Machine-learning estimates, not calculations

1. monoclinic HfO2 (P21/c), P on O's site next to interstitial N: ML-predicted HSE (remark: shallow levels aren't counted) charge-state transition level (0/-2) referenced to the VBM 3.43 eV